# Machine-learning estimates for materials that may not exist (not first-principles results)

| formula | space group | theory | volume per atom [Å^3/atom] |
|---|---|---|---|
| Mg2In2Cu4B8Pd15Se2 | #123 | ML-r2SCAN+rVV10 | 13.3 |
| Ba2Ag3S6 | #10 | ML-r²SCAN | 25.0 |
| Ti6Ru6AsP5 | #44 | ML-r²SCAN | 14.1 |
| InB15As16 | #156 | ML-r²SCAN | 14.5 |
| Sr3LaSb3 | #9 | ML-r²SCAN | 35.1 |
| Eu11Zn6Sb12 | #12 | ML-r2SCAN+rVV10 | 28.6 |
| Ca2CdAl7 | #115 | ML-r²SCAN | 21.2 |
| BaLaScSe3 | #164 | ML-r2SCAN+rVV10 | 27.7 |
| Cs2TaPtSe4 | #70 | ML-r2SCAN+rVV10 | 33.8 |
| Sr2LaTaO6 | #14 | ML-r2SCAN+rVV10 | 14.9 |
| Sr2Tl2In2Pb7Br22 | R-3m | ML-r2SCAN+rVV10 | 36.6 |
| Ag3MgNi2F9 | #164 | ML-r2SCAN+U | 12.0 |
| Lu2Mo4Ga3C3 | C2/c | ML-r²SCAN | 14.6 |
| SbH2I3 | #194 | ML-r2SCAN+rVV10 | 32.0 |
| W24N47Cl | #5 | ML-r2SCANh | 20.4 |
| BiOCl | #129 | ML-r2SCAN+D4 | 18.7 |